Formula & Theory & Electron barrier [eV] \\
\hline
interface between Al₃Sc (111) and Hf-terminated SrHfO₃ (101) (orthorhombic perovskite type) & ML-r2SCAN+rVV10 with HSE06 band edges & 2.0 \\
interface between Ag (001) and MgF₂ (100) (rutile type) & ML-r2SCAN+rVV10 with HSE06 band edges & 2.2 \\
interface between TiAl (101) and Bi₂O₃ (1̄01) (bismite type) & ML-r2SCAN+rVV10 with HSE06 band edges & 1.0 \\
interface between W (110) and SnO₂ (101) (rutile type) & ML-r2SCAN+rVV10 with HSE06 band edges & -0.3 \\
interface between Ni (111) and TiO2-terminated SrTiO₃ (001) (cubic perovskite type) & ML-r2SCAN+rVV10 with HSE06 band edges & 0.4 \\
interface between TiAl (101) and ZrSiO₄ (101) (zircon type) & ML-r2SCAN+rVV10 with HSE06 band edges & 2.0 \\
interface between TiN (001) and LiCl (110) (rock salt type) & ML-r2SCAN+rVV10 with HSE06 band edges & 2.6 \\
interface between W (110) and LaInO₃ (100) (orthorhombic perovskite type) & ML-r2SCAN+rVV10 with HSE06 band edges & 0.8 \\